Values estimated by a neural network for possibly hypothetical materials (not first-principles results)

When monoclinic Al1 Be1 Mg1 N4 Nb1 in Pc, no. 7 is calculated with ML-evGW0, the predicted bandgap energy is 4.88 eV. When orthorhombic Ag1 Bi1 Fr2 in Cmcm, no. 63 is calculated with ML-HSE06 hybrid DFT, the predicted bandgap energy is 1.11 eV.